Predictions of a model fitted to DFT for materials that may not exist

When TaZr$_{3}$ (Pmmn) is calculated with ML-hybrid DFT (HSE06), the estimated band gap is 0.00 eV. We ran ML-hybrid DFT (HSE06) on Hf$_{2}$PbO$_{6}$ (C2/c) and found that its estimated band gap is 2.85 eV. When ZnGa$_{3}$SbAs$_{3}$Os$_{2}$ (P$\bar{3}$m1) is calculated with ML-hybrid DFT (HSE06), the estimated band gap is 0.08 eV. We ran ML-hybrid DFT (HSE06) on NiSi2O5 (P2/c) and found that its estimated band gap is 5.22 eV. When Ca$_{6}$N$_{2}$Te$_{3}$ (R$\bar{3}$c) is calculated with ML-hybrid DFT (HSE06), the estimated band gap is 2.79 eV. When PtMgBiNaO$_{6}$ (R3) is calculated with ML-hybrid DFT (HSE06), the estimated band gap is 1.85 eV. When Sc$_{3}$O$_{5}$ (C2/m) is calculated with ML-hybrid DFT (HSE06), the estimated band gap is 4.98 eV. When Ga$_{2}$RbCsS$_{4}$ (P1) is calculated with an ML model of an optimally tuned hybrid with spin-orbit coupling, the estimated band gap is 5.13 eV. When Y7CoRh8Te8O48 (P1) is calculated with ML-hybrid DFT (HSE06), the estimated band gap is 2.32 eV. We ran ML-hybrid DFT (HSE06) on AgSc$_{2}$As$_{3}$O$_{12}$ (R$\bar{3}$c) and found that its estimated band gap is 1.47 eV. When Be$_{3}$CeAsBr$_{5}$ (Pm) is calculated with ML-hybrid DFT (HSE06), the estimated band gap is 1.49 eV. We ran ML-hybrid DFT (HSE06) on Al$_{2}$SrO$_{4}$ (P2$_{1}$/m) and found that its estimated band gap is 6.48 eV. We ran ML-hybrid DFT (HSE06) on Mg3Pt20Ge6 (Fm-3m) and found that its estimated band gap is 0.00 eV. We ran ML-hybrid DFT (HSE06) on Cu$_{3}$Te$_{2}$O$_{6}$Br$_{2}$ (C2/m) and found that its estimated band gap is 2.67 eV. We ran ML-hybrid DFT (HSE06) on Y$_{5}$Mg$_{2}$Ga$_{5}$F (Cmcm) and found that its estimated band gap is 0.00 eV. We ran ML-hybrid DFT (HSE06) on Fe$_{5}$Ag$_{2}$NaS$_{9}$ (P2$_{1}$) and found that its estimated band gap is 1.86 eV.